Estimated by a model fitted to DFT

Calculations on the 1NN complex of a single Nb atom replacing Hf with one Cd atom in place of a host Hf atom in monoclinic HfO2 with ML-HSE06 yield a complex binding energy, Cd_Hf(0) + Nb_Hf(+1) → Cd_Hf–Nb_Hf(+1) of 0.23 eV.